COSeI2 (P21/c) was studied in ML-r²SCAN+rVV10, where its electron effective mass equals 1.64 m_0.

Within ML-r2SCAN meta-GGA, Gd2AlTlAg2S6 (Cc, no. 9) is found to have an electron effective mass of 3.2 m_0.